# Surrogate-model predictions for real and hypothetical materials (not first-principles results)

## NbGdNaRbO$_5$ (201) surface in P4/nmm, tetragonal, from the bulk band edges
ML-HSE06 results
ionisation energy: 5.25 eV

## AgCo$_{24}$Fe$_3$Ga$_3$ in P1, triclinic
ML-r2SCAN results
G-modulus: 72 GPa